Surrogate-model predictions

Formula & Space group & System & Theory & Result \\
\hline
β-Si$_{3}$N$_{4}$ & - & nearest-neighbor Sn$_\text{Si}$–H$_\text{i}$ pair & ML-hybrid DFT (HSE06) & binding energy (positive if they attract) (Sn_Si(0) + H_i(+1) → Sn_Si–H_i(+1)) 0.1 eV \\
HfO2 & P21/c & Be migration by the vacancy mechanism, monoclinic, on Hf's site, paired with a vacancy of Hf, charge -6 & surrogate DFT (r2SCAN) & migration barrier 1.92 eV \\